Estimates, from a fitted model

Table. ML-estimated θ_D [kelvin].
LaO, 357
CaCu4, 303
SnPd2Se6, 193
Nb0.87Cr2.13 (Fd-3m), 467
Sb3W2, 270
V0.2Zr0.8, 209
Ca2Cu2NiSe2O2, 254
Ni3GeI (Pm-3m), 229
Mn2Co, 437
NdInRh (Pnma), 214
B2Mg3O12Si3 (Ia-3d), 778
Zr0.3Pd0.7Br2.87, 126
Ti2Fe12P7, 534
Hf7Fe3, 231
Cu2InCo (I-4m2), 311
NiS1.75Se0.25 (Pa-3), 402
TaPdSi, 342
La2GeTe4 (R-3m), 193
La3Cl20As6, 176
TiZnWS5, 301
SrTl2GeSe4, 154
Mo3In6.85Al0.15, 270
CuIrPdPtAu, 248
Na0.95Ni1.86Se1.9O0.1, 225